Estimated by a model fitted to DFT

crystal & theory & remark & result \\
\hline
film of Au (001) on Nb2C (0001) & surrogate r²SCAN+rVV10 & this method has passed no lab check, and failed one on pairs that react & reversible work per unit area to separate the interface into two free surfaces 4.22 J/m^2 \\
YZn (100) on V3Sn (100) & surrogate r²SCAN+rVV10 & - & work per unit area to separate the interface into two free surfaces 3.48 J/m^2 \\
Ta2GaC (0001) on Cu2HgGeS4 (001) & surrogate r²SCAN+rVV10 & this method failed a lab check: work of separation & work per unit area to separate the interface into two free surfaces 3.29 J/m^2 \\
TaP (001) on TiAl3 (101) & surrogate r²SCAN+rVV10 & - & work per unit area to separate the interface into two free surfaces 4.09 J/m^2 \\
NdSe (100) on Pd (111) & surrogate r²SCAN+rVV10 & - & work per unit area to separate the interface into two free surfaces 2.86 J/m^2 \\
YF3 (010) on CrSi2 (10-10) & surrogate r²SCAN+rVV10 & - & work per unit area to separate the interface into two free surfaces 0.88 J/m^2 \\
NiSb2 (101) on Ti8C5 (01-15) & surrogate r²SCAN+rVV10 & - & work per unit area to separate the interface into two free surfaces 2.22 J/m^2 \\
Ru2Si (010) on Hf2N2S (01-11) & surrogate r²SCAN+rVV10 & this method failed a lab check: work of separation & work per unit area to separate the interface into two free surfaces 2.04 J/m^2 \\
Pm-3m LaSn3(110) on R-3m RbTmS2(0001) & surrogate r²SCAN+rVV10 & this method failed a lab check: work of separation & work per unit area to separate the interface into two free surfaces 0.38 J/m^2 \\
BAs (111)A on NaTmS2 (0001) & surrogate r²SCAN+rVV10 & - & work per unit area to separate the interface into two free surfaces 0.42 J/m^2 \\
Pm-3m Ni3Ge(100) on Pm-3m PbTiO3(100) & surrogate r²SCAN+rVV10 & this method failed a lab check: work of separation & work per unit area to separate the interface into two free surfaces 2.56 J/m^2 \\
Imm2 Cu2GeTe3(101) on Fm-3m SrCl2(111) & surrogate r²SCAN+rVV10 & this method failed a lab check: work of separation & work per unit area to separate the interface into two free surfaces 0.23 J/m^2 \\